* In4Cu14Sn5Rh4 intermetallic [Pbam, No. 55], neutral Vac_Sn, Sn-rich growth conditions: ML-r2SCAN net moment change -0.01 Bohr magnetons
* ordered Zn0.25Cd0.75Te [P-43m, No. 215], neutral Vac_Cd, Cd-rich growth conditions: ML-r²SCAN+rVV10 net moment change 0.00 Bohr magnetons
* tantalum boride Ta3B2 [P4/mbm, No. 127], neutral Vac_B, B-rich growth conditions: ML-r2SCAN net moment change 0.00 Bohr magnetons
* CdFe2S4 [I-4], neutral S vacancy, S-rich: ML-r²SCAN+rVV10 net moment change -0.04 Bohr magnetons
* BaScV2BO7F4 [P1, No. 1], neutral Va_Ba, Ba-rich growth conditions: ML-r2SCAN net moment change 0.08 Bohr magnetons
* PbGeO4 [I41/amd, No. 141], neutral Vac_O, O-rich growth conditions: ML-r2SCAN net moment change -0.02 Bohr magnetons
* Ba4La4O11 [Cmmm], neutral O vacancy, O-rich: ML-r²SCAN+U net moment change -0.02 Bohr magnetons
* PrPt5Al2 intermetallic [I4/mmm, No. 139], neutral Vac_Pt, Pt-rich growth conditions: ML-r2SCAN (remark: 4f moments left out) net moment change 0.00 Bohr magnetons
* YOF [P4/nmm, No. 129], neutral Vac_Y, Y-rich growth conditions: ML-r2SCAN net moment change 1.05 Bohr magnetons
* Sr6CaZr(InO3)6 [R-3, No. 148], neutral Vac_Zr, Zr-rich growth conditions: ML-r2SCAN net moment change 1.01 Bohr magnetons
* Ti4CrRh3 intermetallic [P4/mmm, No. 123], neutral Vac_Rh, Rh-rich growth conditions: ML-r2SCAN net moment change 0.03 Bohr magnetons
* barium vanadium oxide BaV4O9 [P4/n, No. 85], neutral Va_Ba, Ba-rich growth conditions: ML-r²SCAN+U net moment change 0.31 Bohr magnetons